tetragonal AgGaS$_2$ (101) covered by monoclinic Cs$_2$PaF$_7$ (001)
functional: ML-r2SCAN+rVV10
remark: this method failed a lab check
separation work: 0.47 J m⁻²

SrTiO$_3$/Y$_{0.5}$La$_{0.5}$ScO$_3$ heterostructure on GdScO$_3$(001)
functional: an ML model of a dielectric-dependent hybrid with spin–orbit coupling
remark: this method failed a lab check
CBO (La$_{0.5}$Y$_{0.5}$ScO$_3$ − SrTiO$_3$): 2.63 eV

ordered Ga$_2$GeTe$_{0.5}$S$_{0.5}$ (I$\bar{4}$)
functional: ML-r2SCAN
isotopically pure average lattice thermal conductivity at 300 K (r2SCAN, BTE): 8.5 W/m·K

δ-NbN (100)/sillenite Bi$_{12}$GeO$_{20}$ (110) stack
functional: ML-r2SCAN+rVV10 with HSE06 band edges
remark: this method failed a lab check
Schottky barrier height for electrons: 0.57 eV

YSb on Ge(111)
functional: ML-r2SCAN
specific interface energy γ$_i$: 0.38 J m⁻²

a-GaS$_{0.91}$N$_{0.39}$/GaN stack
functional: ML-r2SCAN with hybrid band edges
remark: a learned potential made the glass; this method failed a lab check
conduction band offset (CBO, Ga$_1$S$_{0.91}$N$_{0.39}$ relative to GaN): 0.81 eV

O3 Sb2 (20$\bar{1}$) (C2/m), from the bulk band edges
functional: ML-HSE06
ionization potential (IP): 5.83 eV

AgGeSbO5 (C2/c), Se on O's site
functional: ML-r2SCAN with HSE06 band edges
remark: further charges may be stable
(−/0) acceptor level above the valence band: 2.35 eV

Gd4 Ir2 Zn5 (P2/m)
functional: ML-r2SCAN
Drude plasma frequency: 3.41 eV

Cu1 Fe4 In1 Y12 (0001) (P3m1)
functional: ML-r2SCAN
workfunction: 3.14 eV

NiAl (110) in contact with BaO (001)
functional: ML-r2SCAN+rVV10 with HSE06 band edges
Schottky barrier height for electrons: 0.83 eV

Lu5FeSb2 (Pnma), (101) surface
functional: ML-r2SCAN
specific surface energy: 1.06 J m⁻²

Ni1 O7 W2 (C2/c), Vac$_{W}$ migration, ion charge: 1, path: the easiest
functional: ML-HSE06 on a learned potential's paths
diffusion energy barrier: 2.54 eV

monolayer WSe2 on Au(100)
functional: ML-r2SCAN+rVV10 with HSE06 band edges
remark: this method failed a lab check
Schottky barrier height for electrons: 0.93 eV

Ga1 Ge2 Li1 N4 (I$\bar{4}$)
functional: ML-r2SCAN
E$_{form}$: -0.50 eV atom⁻¹

Ta$_2$Se/ML HfSe$_2$ junction
functional: ML-r2SCAN+rVV10
rigid work of separation: 0.38 J m⁻²

Fr2O (Fm-3m)
functional: ML-HSE06
clamped-ion dielectric permittivity ε(∞): 3.90

Hf15 Ir8 Re9 (331) (F$\bar{4}$3m)
functional: ML-r2SCAN
workfunction: 4.06 eV

Si2ON2 (Cmc21), B on Si's site, in the growth that favours it most
functional: ML-r2SCAN with HSE06 band edges
remark: further charges may be stable
formation energy (E$_F$ = E$_g$/2): 1.54 eV

Au1 Bi1 Ca4 S12 Ta2 (P4)
functional: ML-r2SCAN
hole effective mass: 1.20 m0

S4 Si1 Y5 (110) (I4/mmm)
functional: ML-r2SCAN
specific surface energy: 0.75 J m⁻²

Ca5 Cd2 O7 (401) (C2/m)
functional: ML-r2SCAN
ionization potential (IP): 4.43 eV

amorphous Si43Ga26Se31
functional: ML-r2SCAN with HSE06's shift
remark: a learned potential made the glass; this method failed a lab check
estimated E$_g$ (Tauc): 1.30 eV

Ga$_{0.875}$Al$_{0.125}$As/Ga$_{0.75}$Al$_{0.25}$As heterostructure on AlAs$_{0.75}$P$_{0.25}$(001)
functional: ML-HSE06 with spin–orbit coupling
remark: this method failed a lab check
CBO (Al$_{0.25}$Ga$_{0.75}$As − Al$_{0.125}$Ga$_{0.875}$As): 0.10 eV